Approximate values from a learned model (not simulated directly).

Zn solute in Ta at 400 K by ML-r2SCAN meta-GGA → Gibbs free energy of grain boundary segregation -0.77 eV
Na2CaZr(Y2O4)4·8H2O [I-4] by ML-r2SCAN meta-GGA → bulk elastic modulus 90 GPa